Output of a DFT surrogate for possibly hypothetical materials (not simulated directly).

ML-r2SCAN predicts that MoN on 4H-SiC(000-1) has an interfacial energy of -2.77 J/m^2.
an ML model of a dielectric-dependent hybrid + SOC predicts that SrZrO3/Ba0.5Pb0.5TiO3 on KTaO3(001) (remark: this method failed a lab check) has a VBO (SrZrO3 − Ba0.5Pb0.5TiO3) of -1.38 eV.
ML-r²SCAN+rVV10 gives a-Ge30Se41Si29 (remark: a learned potential made the glass) a Young modulus of 41.2 GPa.
ML-r2SCAN predicts that neutral V_Nb in Pb2NbGa3Ba3O14 (P321, No. 150) (Nb-rich) has a formation energy E_f of 14.80 eV.
ML-r²SCAN+rVV10 with HSE06 band edges predicts that the tetragonal SnO2(100)/cubic CeO2(110) heterointerface has a VBO (SnO2 − CeO2) of -0.85 eV.
ML-r²SCAN with hybrid band edges gives amorphous Nb0.6Sc0.4O2.1 on monolayer WS2 (remark: a learned potential made the glass; this method failed a lab check) a CBO (Nb0.6Sc0.4O2.1 minus WS2) of 0.52 eV.
ML-r2SCAN gives Tl2SrO4 (Cmcm) an electron effective mass m* of 0.210 mₑ.
ML-HSE06 + SOC predicts that In0.125Al0.6875Ga0.1875P/AlAs, pseudomorphic on GaAs(001) (remark: this method failed a lab check) has a VBO (In0.125Al0.6875Ga0.1875P − AlAs) of -0.19 eV.